Approximate values from a learned model for possibly hypothetical materials.

* Ag₃Ca₂Ga₃Mg₁₄S₁₀Se₁₂ (space group P1̄, triclinic): ML-r²SCAN (remark: without LO-TO splitting) highest phonon wavenumber at q = 0 (without LO–TO splitting) 383 cm⁻¹
* Ag₃LiNb₄O₁₂ (space group R3c, rhombohedral): ML-r²SCAN r2SCAN electronic dielectric constant 6.11